Surrogate-model predictions

ML-r²SCAN+rVV10 predicts that a titanium aluminum carbide 312 (0001)/palladium(111) junction has an interfacial work of separation of 5.6 J m⁻². ML-r²SCAN+rVV10 predicts that Immm Na2PtO2(011) on R-3c Al2O3(01-12) has an interfacial work of separation of 0.8 J m⁻².